Machine-learning estimates, not calculations

α-Al2O3 (R-3c), substitutional carbon on the oxygen sublattice paired with a lithium atom occupying an aluminum site by ML-HSE06 => binding energy (positive if they attract) (C_O(-1) + Li_Al(-2) → C_O–Li_Al(-3)) -1.32 eV
quartz-type GeO2, Fe_Ge-S_O complex by surrogate HSE06 => fixed-charge binding energy for Fe_Ge(+1) + S_O(+2) → Fe_Ge–S_O(+3) 0.88 eV
c-Si, Pd_Si-Se_Si pair by ML-HSE06 => neutral-state association energy 1.53 eV
B1 MgO, C at an O site next to N in place of one O atom by ML-predicted HSE06 (remark: shallow levels aren't counted) => (-2/-3) level measured from the valence band maximum 4.76 eV
diamond-cubic Ge (Fd-3m), Pd-on-Ge substitution and one Si atom in place of a host Ge atom on neighbouring sites by estimated HSE06 (remark: shallow levels aren't counted) => transition level above valence band (0/-1) 0.44 eV
zinc-blende GaP (F-43m), Mg_Ga-Sr_Ga complex by estimated HSE06 (remark: shallow levels aren't counted) => location of ε(0/-1) above the valence band edge 0.36 eV
rhombohedral LaAlO3, 1NN complex of the Nb-on-La substitution with a single Mo atom replacing Al by surrogate HSE06 => pair binding energy (Mo_Al(+3) + Nb_La(+2) → Mo_Al–Nb_La(+5)) -0.44 eV
α-quartz SiO2, +1 state of Pt on interstitial sites by ML-estimated r2SCAN => migration energy 0.54 eV
4H-SiC (P63mc), Cl_C-F_C complex by ML-predicted HSE06 (remark: shallow levels aren't counted) => +4/+3 ionization level above the VBM 1.18 eV
zinc-blende InP, O_i defect immediately neighbouring Ga substituting for P by ML-HSE06 => binding energy (attraction positive) for Ga_P(-2) + O_i(0) → Ga_P–O_i(-2) 0.06 eV
BeO (P63mc), N on interstitial sites in charge state 0, wurtzite by estimated r2SCAN => energy barrier for diffusion (excluding formation) 1.73 eV
sinoite (Si2N2O), F at an O site paired with W on the Si site by ML-estimated HSE06 => reaction energy gain for F_O(-1) + W_Si(-2) → F_O–W_Si(-3) 0.19 eV
monoclinic ZrO2, C_Zr-Fe_i pair by estimated HSE06 (remark: shallow levels aren't counted) => -1/-2 level relative to the VBM 4.04 eV
CaF2, +1 state of Cl_F bound to a nearest-neighbour F vacancy, fluorite-type by surrogate r2SCAN => activation energy for migration 1.75 eV
NiSi (Pnma), Pd migration by the vacancy mechanism, orthorhombic, on Si's site, paired with a vacancy of Si by surrogate r2SCAN => migration barrier 1.73 eV
bixbyite In2O3, Mo occupying one In site paired with Cl substituting for O at nearest-neighbour distance by ML-predicted HSE06 (remark: shallow levels aren't counted) => +4/+3 thermodynamic level below the CBM 1.36 eV
α-GaN, O on N's site next to Sr on Ga's site by estimated HSE06 => binding energy evaluated at mid-gap 1.26 eV
HfO2 (Pca21), substitutional Cu on the Hf site paired with a single Na interstitial at nearest-neighbour distance by estimated HSE06 (remark: shallow levels aren't counted) => +1/0 level, VBM-referenced 0.73 eV
2H-WS2 (P63/mmc), one C atom in place of a host W atom with P substituting for S as its nearest neighbour by surrogate HSE06 => binding energy (positive if they attract) (C_W(-1) + P_S(-1) → C_W–P_S(-2)) -0.09 eV
2H-MoS2, B at a Mo site paired with a N atom occupying a S site by surrogate HSE06 => complex binding energy with E_F at mid-gap -0.3 eV
β-Si3N4, nearest-neighbour pair of Ga substituting for N and substitutional As on the N site by surrogate HSE06 => pair binding energy at total charge +2 1.36 eV
hafnon, HfSiO4, Cu_Hf-Sc_Hf complex by ML-HSE06 => binding energy for E_F pinned at the valence band's top 0.31 eV
crystalline InGaZnO4, with Ga and Zn ordered in rows, complex of the Mg_In substitutional defect and the P_Ga substitutional defect at nearest-neighbour separation by ML-estimated HSE06 => pair binding energy at total charge +1 0.68 eV
tetragonal SrTiO3, C at a site normally held by Ti in the first coordination shell of Cd on the Sr sublattice by ML-predicted HSE06 => binding energy (positive if they attract) (C_Ti(+1) + Cd_Sr(0) + h⁺ → C_Ti–Cd_Sr(+2)) 0.31 eV
HfZrO4 (Pc), complex of an extra Cu atom between lattice sites and an extra O atom between lattice sites at nearest-neighbour separation, an ordered alloy by estimated HSE06 => binding energy at E_F = the host's own trapped hole's level -0.88 eV
SnO (P4/nmm), interstitial Ba atoms [+2], tetragonal by ML-predicted HSE06 => diffusion barrier 0.78 eV
β-Ga2O3, Na interstitial beside a V_Ga vacancy by ML-estimated HSE06 => binding energy (Fermi level at the conduction band's bottom) 2.72 eV
anatase TiO2, Al on Ti's site next to Sr on Ti's site by ML-predicted HSE06 => binding energy in the neutral charge state 1.01 eV
2H-AlN, extra, interstitial aluminum atom beside iron at an aluminum site by ML-HSE06 (remark: shallow levels aren't counted) => energy of the +2/+1 transition above the valence band top 3.46 eV
zinc-blende GaSb, C at a Sb site beside C in place of one Ga atom by surrogate HSE06 => binding energy (positive if they attract) (C_Ga(-1) + C_Sb(-1) → C_Ga–C_Sb(-2)) 0.08 eV
zircon (ZrSiO4), complex of beryllium substituting for silicon and hafnium in place of one silicon atom by ML-HSE06 (remark: shallow levels aren't counted) => ε(+1/0) referenced to the valence band edge 0.78 eV
TiC (Fm-3m), Nb_Ti–V_Ti complex, rock-salt by ML-predicted r2SCAN => rate-limiting migration barrier 5.56 eV